The (101) surface of CdTa2O6 [Pmn21] was studied in ML-r2SCAN, where its γ_surf equals 1.16 J/m^2.